Surrogate-model predictions

zinc-blende ZnS, Ga hopping between interstitial positions, charge state +3 by estimated r2SCAN => migration barrier 1.36 eV
orthorhombic hafnium(IV) oxide (HfO2) (space group #29), Sr_{Hf}-Lu_{Hf} associate by ML-predicted HSE06 => association energy for neutral pair from neutral constituents (energy released on pairing) 0.54 eV
hexagonal lanthanum sesquioxide, vacancy-assisted diffusion of substitutional Li on La sites, charge state -5 by estimated HSE06 => migration barrier 1.07 eV
rutile SnO2 (space group P42/mnm), C on O's site next to I on O's site by ML-estimated HSE06 => association energy for C_{O}^{0} + I_{O}^{+} → (C_{O}-I_{O})^{+} (energy released on pairing) 1.2 eV